{"compound": "Fr2MnTe2", "space_group": "Ibam", "system": "(021) surface", "method": "ML-DFT (r2SCAN)", "ionization potential [eV]": 3.16}
{"compound": "RbCd7In16Br32", "space_group": "C2/m, #12", "system": "(1 0 -1) surface", "method": "ML-DFT (r2SCAN)", "ionization potential [eV]": 5.30}
{"compound": "Sc2Si4O11", "space_group": "C2/c, #15", "system": "(1 1 0) surface", "method": "ML-DFT (r2SCAN)", "ionization potential [eV]": 7.69}
{"compound": "CsFeI3", "space_group": "Pm-3m, #221", "system": "(2 2 1) surface", "method": "ML-DFT (r2SCAN)", "ionization potential [eV]": 5.42}
{"compound": "Cs6NpO6", "space_group": "R-3, #148", "system": "(0001) surface", "method": "ML-DFT (r2SCAN)", "ionization potential [eV]": 1.62}
{"compound": "Rb2AlTe2I", "space_group": "I-4m2, #119", "system": "(1 1 2) surface", "method": "ML-DFT (r2SCAN)", "ionization potential [eV]": 4.67}
{"compound": "Sm3ScO6", "space_group": "Ia-3, #206", "system": "(1 1 1) surface", "method": "ML-DFT (r2SCAN)", "remark": "4f levels left out", "ionization potential [eV]": 5.51}
{"compound": "Be7C2N2", "space_group": "Pmma, #51", "system": "(0 1 2) surface", "method": "ML-DFT (r2SCAN)", "ionization potential [eV]": 3.76}
{"compound": "Hg3P2N3O14", "space_group": "P2_1, #4", "system": "(1 0 0) surface", "method": "ML-r²SCAN+rVV10", "ionization potential [eV]": 7.58}
{"compound": "Al6C3N2", "space_group": "C2/m, #12", "system": "(1 1 -1) surface", "method": "ML-DFT (r2SCAN)", "ionization potential [eV]": 4.12}
{"compound": "GaB4Sb5", "space_group": "I-4, #82", "system": "(2 1 0) surface", "method": "ML-r²SCAN+rVV10", "ionization potential [eV]": 4.79}
{"compound": "Li2RuTaO6", "space_group": "P2_1/c, #14", "system": "(0 1 0) surface", "method": "ML-DFT (r2SCAN)", "ionization potential [eV]": 6.11}
{"compound": "Ca2AsN3", "space_group": "Cmce, #64", "system": "(0 1 0) surface", "method": "ML-DFT (r2SCAN)", "ionization potential [eV]": 3.16}
{"compound": "Ca3SiN3", "space_group": "R-3", "system": "(10-10) surface", "method": "ML-DFT (r2SCAN)", "ionization potential [eV]": 2.61}
{"compound": "K2MgS2", "space_group": "Ibam, #72", "system": "(0 1 0) surface", "method": "ML-DFT (r2SCAN)", "ionization potential [eV]": 4.01}
{"compound": "Cu2CdSiS4", "space_group": "P-42m, #111", "system": "(0 0 1) surface", "method": "ML-DFT (r2SCAN)", "ionization potential [eV]": 5.03}